ordered Hg<sub>0.4</sub>Zn<sub>0.6</sub>S (Imm2, #44), substitutional Ca impurity at the Hg site by ML-DD-RSH-CAM (remark: further charges may be stable) -> E(+/0) - E<sub>VBM</sub> 0.23 eV
TlCd(BrO2)3 (R3), F on O's site by ML-HSE (remark: further charges may be stable) -> E(+/0) - E<sub>VBM</sub> 1.87 eV
Cd<sub>2</sub>HgSe<sub>3</sub> (Cc, #9), substitutional F impurity at the Se site by ML-r²SCAN+rVV10 with HSE06 band edges (remark: further charges may be stable) -> E(+/0) - E<sub>VBM</sub> 0.92 eV
InSb<sub>2</sub>S<sub>4</sub>Cl (C2/m, #12), substitutional Mn impurity at the In site by ML-r²SCAN+rVV10 with HSE06 band edges (remark: further charges may be stable) -> E(+/0) - E<sub>VBM</sub> 0.60 eV
LaPS (Pnma, #62), substitutional Cl impurity at the S site by ML-HSE (remark: further charges may be stable) -> E(+/0) - E<sub>VBM</sub> 0.73 eV
Ag<sub>2</sub>SO<sub>3</sub> (P2<sub>1</sub>/c, #14), substitutional F impurity at the O site by ML-HSE (remark: further charges may be stable) -> E(+/0) - E<sub>VBM</sub> 1.80 eV
Ge (Fd-3m, #227), H interstitial by ML-DD-RSH-CAM (remark: further charges may be stable) -> E(+/0) - E<sub>VBM</sub> 0.58 eV
ZnAs2O4 (P21/c), Mo on As's site by ML-r²SCAN+rVV10 with HSE06 band edges (remark: further charges may be stable) -> E(+/0) - E<sub>VBM</sub> 2.53 eV